Calculated results with some random noise added

HfO2 in Pca21, Si on Hf's site next to Zr on Hf's site by approximate HSE06 => association energy ((Si_{Hf}–Zr_{Hf})′′ from Si_{Hf}′′ + Zr_{Hf}^{×}, positive if bound) -0.65 eV